# Surrogate-model predictions for known or invented materials (not calculations)

* GePb3SeO3 (R3m), temperature: 300: ML-r2SCAN+rVV10 isotopically pure average lattice thermal conductivity at 300 K (r2SCAN, BTE) 1.20 W m-1 K-1
* Nd2ZnO4 (P42/ncm, No. 138), at 300 K: ML-r²SCAN isotopically pure lattice thermal conductivity 3.3 W m-1 K-1
* Mn(OH)2 (P212121, No. 19), at 300 K: ML-r²SCAN isotopically pure lattice thermal conductivity 5.4 W m-1 K-1
* InSbSe3 (C2/m), at 300 K: ML-r2SCAN+rVV10 isotopically pure lattice thermal conductivity 1.33 W m-1 K-1
* PSrTe3 (Imm2, No. 44): ML-r2SCAN+D4 isotopically pure average lattice thermal conductivity at 300 K (r2SCAN, BTE) 0.49 W m-1 K-1
* SbBr3 (P-31c, No. 163), at 300 K: ML-r2SCAN+U+rVV10 isotopically pure lattice thermal conductivity 0.56 W m-1 K-1
* BeGa2Se4 (I-42m, No. 121), at 300 K: ML-r2SCAN+rVV10 isotopically pure lattice thermal conductivity 15.0 W m-1 K-1
* Cs2CdGeTe4 (Pca21, No. 29), temperature: 300: ML-r2SCAN+rVV10 isotopically pure average lattice thermal conductivity at 300 K (r2SCAN, BTE) 0.315 W m-1 K-1
* LiYAlVN4 (I-4), at 300 K: ML-r²SCAN isotopically pure lattice thermal conductivity 9.1 W m-1 K-1
* In6Ag3Ge2As7Se14 (P21/m, No. 11), at 300 K: ML-r2SCAN+rVV10 isotopically pure lattice thermal conductivity 0.68 W m-1 K-1
* Ca3Fe2WO9 (Amm2, No. 38), at 300 K: ML-r2SCAN+U isotopically pure lattice thermal conductivity 3.00 W m-1 K-1
* Al3In6AsSe9N2 (I4, No. 79), temperature: 300: ML-r2SCAN+rVV10 isotopically pure average lattice thermal conductivity at 300 K (r2SCAN, BTE) 1.68 W m-1 K-1
* LiCa3CuO6 (R-3c, No. 167), at 300 K: ML-r²SCAN isotopically pure lattice thermal conductivity 4.2 W m-1 K-1
* Li4CoFeS4 (P-1): ML-r2SCAN+rVV10 isotopically pure average lattice thermal conductivity at 300 K (r2SCAN, BTE) 3.04 W m-1 K-1
* Li6Zn9N8 (Imm2, No. 44), at 300 K: ML-r²SCAN isotopically pure lattice thermal conductivity 4.8 W m-1 K-1
* CsFeS2 (C2/c, No. 15), at 300 K: ML-r2SCAN+rVV10 isotopically pure lattice thermal conductivity 2.05 W m-1 K-1
* Y2FeRuO7 (Imma, No. 74), at 300 K: ML-r2SCAN+U isotopically pure lattice thermal conductivity 3.04 W m-1 K-1
* Cs3V3CoCl17 (I4/mcm, No. 140), at 300 K: ML-r2SCAN+U+rVV10 isotopically pure lattice thermal conductivity 0.48 W m-1 K-1
* TbInSiO5 (P-1, No. 2), temperature: 300: ML-r2SCAN+rVV10 isotopically pure average lattice thermal conductivity at 300 K (r2SCAN, BTE) 4.3 W m-1 K-1
* Be2GeAs2S (P-1, No. 2), temperature: 300: ML-r2SCAN+rVV10 isotopically pure average lattice thermal conductivity at 300 K (r2SCAN, BTE) 38 W m-1 K-1
* SrGe11N12 (P1, No. 1), at 300 K: ML-r²SCAN isotopically pure lattice thermal conductivity 7.9 W m-1 K-1
* Ca3In2P4 (C2/c): ML-r²SCAN isotopically pure average lattice thermal conductivity at 300 K (r2SCAN, BTE) 1.51 W m-1 K-1
* Rb2H7P3O9 (P-1, No. 2): ML-r²SCAN isotopically pure average lattice thermal conductivity at 300 K (r2SCAN, BTE) 0.70 W m-1 K-1
* Be2SnGeP4 (Pmn21, No. 31), at 300 K: ML-r2SCAN+rVV10 isotopically pure lattice thermal conductivity 41 W m-1 K-1